Estimates, from a fitted model

# ML-estimated bandgap [eV]; ML-estimated volume per atom [Å³ per atom]
Zn0.88Mn0.12Ga2Se4 = 2.4 24
K0.9Li0.1SbS2 = 1.8 28
BaNiOS = 1.0 19.0
Cl0.8C3.2H19Cs19Hg7N4Se19 = 2.1 27
SrIn12HgGe4S16 = 2.0 24
BaZr0.8Mn0.2O3 = 2.9 14.3
BaBr0.7H0.3I = 5.1 35
RbTl2BiS3 (P21/c) = 1.5 30
AgIn2KSe4 = 1.5 29
Ag3O7Sb3Sr = 2.6 16.8
Cu0.009Ag0.141Sb2Se3 = 1.0 27
Br6I9Rb2Tb3Te = 2.1 40
Cu6PO0.1S4.9Cl = 2.2 17.2
Mg0.7Sn0.2Se0.8Te0.3 (Fm-3m) = 1.7 27
Sr3Bi3BrO8 = 3.0 18.5
Ca5FSb5Zn2 (Cmcm, orthorhombic) = 0.54 26